A fitted model's guesses for real and hypothetical materials:

ML-HSE06+SOC predicts that In0.375Ga0.625As/In0.5Al0.5As0.75Sb0.25 on In0.5Ga0.5As(001) (remark: this method failed a lab check) has a CBM of the second layer relative to the first layer of 0.56 eV.

ML-HSE06+SOC gives the gallium arsenide/GaAsP (P content 31.25%) heterojunction, strained to InP (110) (remark: this method failed a lab check) a CBM of the second layer relative to the first layer of 0.10 eV.

ML-HSE06+SOC gives the AlAsSb (Sb content 56.25%)/AlAsSb (Sb content 75%) heterojunction, strained to InP (001) (remark: this method failed a lab check) a CBM of the second layer relative to the first layer of 0.00 eV.

ML-HSE06+SOC predicts that the InGaP (In content 50%)/In0.1875Al0.3125Ga0.5As0.875Sb0.125 heterojunction, strained to In0.6875Al0.3125P (001) (remark: this method failed a lab check) has a CBM of the second layer relative to the first layer of -0.04 eV.

ML-HSE06+SOC gives the AlGaN (Al content 75%)/InAlN (In content 31.25%) heterojunction, strained to ZnO (0001) (remark: this method failed a lab check) a CBM of the second layer relative to the first layer of -0.99 eV.

ML-HSE06+SOC gives the indium arsenide/InAsP (P content 62.5%) heterojunction, strained to InAs0.875P0.125 (001) (remark: this method failed a lab check) a CBM of the second layer relative to the first layer of 0.29 eV.

ML-HSE06+SOC gives the GaAsSb (Sb content 37.5%)/Al0.25Ga0.75P0.6875Sb0.3125 heterojunction, strained to ZnSe (001) (remark: this method failed a lab check) a CBM of the second layer relative to the first layer of 0.17 eV.

ML-HSE06+SOC predicts that the Zn0.3125Mg0.6875S0.9375Te0.0625/GaAsSb (Sb content 31.25%) heterojunction, strained to GaAs (001) (remark: this method failed a lab check) has a CBM of the second layer relative to the first layer of -0.30 eV.

ML-HSE06+SOC predicts that the MgS0.5Se0.25Te0.25/InAlAs (In content 68.75%) heterojunction, strained to GaAs (001) (remark: this method failed a lab check) has a CBM of the second layer relative to the first layer of -0.62 eV.

ML-HSE06+SOC gives the MgSeTe (Te content 75%)/CdMgTe (Cd content 12.5%) heterojunction, strained to CdTe (001) (remark: this method failed a lab check) a CBM of the second layer relative to the first layer of 0.09 eV.

ML-HSE06+SOC predicts that the gallium phosphide/InGaP (In content 50%) heterojunction, strained to GaAs (001) (remark: this method failed a lab check) has a CBM of the second layer relative to the first layer of 0.15 eV.

ML-HSE06+SOC predicts that the InGaN (In content 31.25%)/AlGaN (Al content 68.75%) heterojunction, strained to GaN (0001) (remark: this method failed a lab check) has a CBM of the second layer relative to the first layer of 1.63 eV.

ML-HSE06+SOC gives the Ga0.75Al0.25As0.625Sb0.375/indium arsenide heterojunction, strained to InP (001) (remark: this method failed a lab check) a CBM of the second layer relative to the first layer of -0.77 eV.

ML-HSE06+SOC gives In0.0625Al0.5Ga0.4375N/GaN on InN(0001) (remark: this method failed a lab check) a CBM of the second layer relative to the first layer of -0.37 eV.

ML-HSE06+SOC predicts that AlAs0.25Sb0.75/MgS0.4375Se0.5625 on InAs(001) (remark: this method failed a lab check) has a CBM of the second layer relative to the first layer of -0.14 eV.

ML-HSE06+SOC gives GaSb/MgS0.25Te0.75 on InAs(110) (remark: this method failed a lab check) a CBM of the second layer relative to the first layer of 0.55 eV.

ML-HSE06+SOC predicts that the InAsP (P content 62.5%)/In0.4375Al0.5625As0.4375P0.5625 heterojunction, strained to InP (001) (remark: this method failed a lab check) has a CBM of the second layer relative to the first layer of 0.60 eV.

ML-HSE06+SOC predicts that the InAlSb (In content 37.5%)/aluminum arsenide heterojunction, strained to In0.8125Ga0.1875Sb (001) (remark: this method failed a lab check) has a CBM of the second layer relative to the first layer of -0.76 eV.

ML-HSE06+SOC gives the InGaAs (In content 50%)/In0.75Al0.25As0.6875Sb0.3125 heterojunction, strained to InP (001) (remark: this method failed a lab check) a CBM of the second layer relative to the first layer of 0.28 eV.

ML-HSE06+SOC gives the aluminum antimonide/GaAsSb (Sb content 75%) heterojunction, strained to InP0.75Sb0.25 (001) (remark: this method failed a lab check) a CBM of the second layer relative to the first layer of -0.60 eV.

ML-HSE06+SOC gives the AlGaAs (Al content 37.5%)/Al0.75Ga0.25As0.25Sb0.75 heterojunction, strained to GaSb (110) (remark: this method failed a lab check) a CBM of the second layer relative to the first layer of 1.05 eV.

ML-HSE06+SOC predicts that Al0.875Ga0.125Sb/In0.5625Al0.0625Ga0.375As0.5Sb0.5 on GaSb(001) (remark: this method failed a lab check) has a CBM of the second layer relative to the first layer of -0.96 eV.

ML-HSE06+SOC gives the InGaSb (In content 68.75%)/cadmium telluride heterojunction, strained to CdTe (001) (remark: this method failed a lab check) a CBM of the second layer relative to the first layer of 0.52 eV.

ML-HSE06+SOC predicts that the Hg0.625Zn0.375S0.8125Te0.1875/ZnCdS (Zn content 6.25%) heterojunction, strained to Zn0.0625Cd0.9375S (001) (remark: this method failed a lab check) has a CBM of the second layer relative to the first layer of 0.52 eV.